All results below come from a machine-learned surrogate that estimates what the named method would give; none is a calculation or measurement. Some random noise has been added.

Here the binding energy of the complex (> 0 is attractive) for neutral pair from neutral constituents for a complex of an antimony-on-selenium substitution and an interstitial nickel atom in zinc-blende ZnSe is given by ML-predicted HSE06 as 2.0 eV.
With the ML-predicted r2SCAN functional, the segregation energy (energy change on moving the dopant from inside the semiconductor to its most stable interface site) for the Zr₃Cu₄Si₂/Si(110) interface with the Li interstitial (remark: an idealized interface) works out to -0.8 eV.
Using ML-predicted HSE06, we find that the binding energy of the complex for neutral defects (> 0 is attractive) for an interstitial Zn atom paired with an interstitial vanadium atom in zinc-blende Si0.5Ge0.5 (F-43m, No. 216, ordered alloy) is 1.00 eV.
ML-predicted r2SCAN impurity-modified work of separation for the Re(0001)/NbN(001) (rock salt structure) junction incorporating 4.1 atoms of P per square nanometre (remark: not checked against measurements): 1.0 J/m^2.
The table lists the ML-predicted r2SCAN solute segregation energy (energy with the dopant at its preferred interface site less that with it in the semiconductor) for Ti₃Pt₅ on Si(111) with the Ga_Si substitutional defect at the interface (remark: an idealized interface) as -0.7 eV.
Result for the C–Ag complex (C_{As}–Ag_{In}) in CuAu-type InGaAs2 (ordered mixed crystal), ML-predicted HSE06 level, pair binding energy for neutral defects (energy cost of separating the pair): -0.43 eV.
For the separation energy per unit area (after relaxation, impurity kept on the side that minimizes the energy) of Ta₂C(0001) (anti-CdI2 structure) coated with In(101), with C at a dose of 9.3e14 cm^-2 at the boundary (remark: this method has passed no lab check, and failed one on pairs that react), ML-predicted r2SCAN+rVV10 yields 1.5 J/m^2.
Q: What is the ML-predicted HSE06 capture energy (drop in energy on adding one neutral interstitial to the neutral cluster) for the complex formed when an interstitial Hf atom joins a complex of one vacancy and four Al on adjoining lattice sites in diamond-cubic Ge (Fd-3m)? A: 1.65 eV.
Property: pair binding energy for neutral defects (isolated defects minus complex); system: Be on Si's site next to Ta on Si's site in 3C-SiC (F-43m); ML-predicted HSE06 value: 2.1 eV.
